Rough figures, taken from calculations and perturbed at random

β-Ga2O3, first-neighbour pair formed by the In_Ga substitutional defect and the O monovacancy
functional: approximate HSE06
E(+2/0) − E_VBM: 2.94 eV

Si2N2O (space group Cmc21), 1NN complex of substitutional P on the Si site with the H_i defect
functional: approximate HSE06
remark: some electrons of P_Si–H_i(-4) may be the host's own; P_Si–H_i(-4) may not be converged; the host may rearrange around P_Si–H_i(-4)
-2/-4 level, VBM-referenced: 5.95 eV

Hf0.5Zr0.5O2 in hafnia's polar orthorhombic form, with Hf and Zr in alternate (001) planes, lanthanum substituting for hafnium paired with the oxygen vacancy
functional: approximate HSE06
position of the +1/0 level above the VBM: 4.13 eV

4H-SiC, Be on Si's site next to Ti on Si's site
functional: approximate HSE06
-1/-2 level, VBM-referenced: 1.06 eV

monoclinic HfO2 (space group P21/c), Ti_Hf substitutional defect as a nearest neighbour of the In_Hf substitutional defect
functional: approximate HSE06
remark: the host may rearrange around In_Hf–Ti_Hf(+1)
ε(+1/0) above the valence band maximum: 0.11 eV

rhombohedral LaAlO3, 1NN complex of the V_Al defect with a single Sr atom replacing La
functional: approximate HSE06
remark: the host may rearrange around Sr_La–v_Al(+1); a lower state of Sr_La–v_Al(+1) may be missing; the host may rearrange around Sr_La–v_Al(0)
ε(+1/0) − E_V: 0.8 eV

diamond cubic Si (space group Fd-3m), S_Si substitutional defect adjacent to substitutional Sn on the Si site
functional: approximate HSE06
transition level above valence band (+1/0): 0.89 eV

w-AlN, substitutional C on the N sublattice
functional: approximate HSE06
position of the +1/0 level above the VBM: 0.24 eV

monoclinic ZrO2, Zr vacancy
functional: approximate HSE06
remark: the host may rearrange around v_Zr(0); the host may rearrange around v_Zr(-1); v_Zr can rearrange into a lower defect
E(0/-1) − E_VBM: 1.88 eV

zinc-blende GaAs, B on Ga's site next to a vacancy of Ga
functional: approximate HSE06
remark: B_Ga–v_Ga can rearrange into a lower defect
transition level above valence band (-1/-2): 0.56 eV

corundum (Al2O3), C-on-Al substitution adjacent to a single F atom replacing O
functional: approximate HSE06
remark: C_Al–F_O can rearrange into a lower defect
transition level above valence band (+2/+1): 5.08 eV

h-BN (space group P63/mmc), 1NN complex of an interstitial H atom with a vacancy left by a missing N atom
functional: approximate HSE06
+2/0 level relative to the VBM: 0.96 eV